A fitted model's guesses (not simulated directly).

Compound, Theory, Remark, per-atom formation energy [eV atom⁻¹]
glassy Ge28Si20Te16Se36 (at.%), ML-r2SCAN+D3, a learned potential made the glass, -0.11
amorphous As49Mg47Ti4 oxide, ML-DFT (r2SCAN), a learned potential made the glass, -2.44